Estimated by a model fitted to DFT

compound  functional  remark  result
Fm-3m NaF(100) on F-43m YPtSb(100)  ML-r2SCAN+rVV10  -  work of separation (WoS) 0.51 J/m^2
ScAl3(100) deposited on HfSe3(001)  ML-r2SCAN+rVV10  this method failed a lab check: work of separation  work of separation (WoS) 1.18 J/m^2
C2/c CaAl4O7(100) on P-421m BaTe3(100)  ML-r2SCAN+rVV10  -  work of separation (WoS) 0.32 J/m^2
Fd-3m ZrMo2(100) on P63mc Ru7B3(0001)  ML-r2SCAN+rVV10  -  work of separation (WoS) 5.23 J/m^2
Cr5B3(001) deposited on Mo3Si(100)  ML-r2SCAN+rVV10  -  work of separation (WoS) 5.42 J/m^2
FeNi(001) deposited on Pt2Ge(11-21)  ML-r2SCAN+rVV10  -  work of separation (WoS) 3.9 J/m^2
TmTl(111) deposited on WS2(0001)  ML-r2SCAN+rVV10  this method failed a lab check: work of separation  work of separation (WoS) 1.31 J/m^2
ScSi(001) deposited on ScRh3(100)  ML-r2SCAN+rVV10  -  work of separation (WoS) 4.74 J/m^2
Na(110) deposited on CuAl(001)  ML-r2SCAN+rVV10  -  work of separation (WoS) 1.45 J/m^2
Ti5Si4(100) deposited on TaAs(101)  ML-r2SCAN+rVV10  -  work of separation (WoS) 3.4 J/m^2
TaRu(101) deposited on MoSi2(001)  ML-r2SCAN+rVV10  -  work of separation (WoS) 4.36 J/m^2
TiSi2(111) [Fddd] deposited on VB2(10-11)  ML-r2SCAN+rVV10  -  work of separation (WoS) 2.47 J/m^2
P21/c MoO2(010) on I4/mmm Ba2ZnN2(001)  ML-r2SCAN+rVV10  this method failed a lab check: work of separation  work of separation (WoS) 1.47 J/m^2
RuB2(110) deposited on CuCl(100)  ML-r2SCAN+rVV10  this method failed a lab check: work of separation  work of separation (WoS) 1.25 J/m^2
film of TiAl(101) on Ta2C(0001)  ML-r2SCAN+rVV10  this method has passed no lab check, and failed one on pairs that react  interfacial cleavage energy 4.5 J/m^2
Sr2Si(100) deposited on TeO3(01-12)  ML-r2SCAN+rVV10  -  work of separation (WoS) 4.52 J/m^2
Ba3SiO5(110) deposited on hexagonal GaN(11-20)  ML-r2SCAN+rVV10  -  work of separation (WoS) 1.75 J/m^2
film of RuAl(110) on rutile-structured TiO2(110)  ML-r2SCAN+rVV10  this method failed a lab check: a work of adhesion's change between two substrates  interfacial cleavage energy 1.64 J/m^2
ZrB2(0001) deposited on CoAl2O4(111)  ML-r2SCAN+rVV10  this method failed a lab check: work of separation  work of separation (WoS) 2.54 J/m^2
NbP(103) deposited on GeSb2Te4(0001)  ML-r2SCAN+rVV10  this method failed a lab check: work of separation  work of separation (WoS) 0.6 J/m^2
LaSn3(111) deposited on ZnO(0001)B  ML-r2SCAN+rVV10  this method failed a lab check: work of separation  work of separation (WoS) 2.08 J/m^2
InGaP2(100) [zincblende (110)] deposited on NaLuS2(10-14)  ML-r2SCAN+rVV10  -  work of separation (WoS) 0.64 J/m^2
Th(111) deposited on NdN(100)  ML-r2SCAN+rVV10  this method failed a lab check: work of separation  work of separation (WoS) 1.8 J/m^2
R-3m PdCoO2(01-12) on Fm-3m Cs2TeCl6(110)  ML-r2SCAN+rVV10  this method failed a lab check: work of separation  work of separation (WoS) 0.42 J/m^2